Machine-learning estimates, not calculations

Calculations on a defect pair of a Te-for-As substitution and a Mo-for-Ga substitution in zinc-blende GaAs (F-43m) with ML-estimated HSE06 hybrid DFT (remark: shallow levels aren't counted) yield a (+1/0) level's depth below the conduction band minimum of 0.59 eV.

With ML-predicted HSE06 hybrid DFT, we obtain for a defect pair of Fe in an interstitial position and a Zn-for-Al substitution in sapphire (Al$_2$O$_3$) (remark: shallow levels aren't counted) a (+3/+2) level's depth below the conduction band minimum of 8.04 eV.

Calculations on a defect pair of Fe in an interstitial position and Cl in an interstitial position in 4H-SiC (P6$_3$mc) with ML-predicted HSE06 hybrid DFT (remark: shallow levels aren't counted) yield a (+3/+2) level's depth below the conduction band minimum of 3.12 eV.

Calculations on a defect pair of a La-for-Sn substitution and a Ga-for-O substitution in tetragonal SnO with ML-estimated HSE06 hybrid DFT (remark: shallow levels aren't counted) yield a (+2/0) level's depth below the conduction band minimum of 0.14 eV.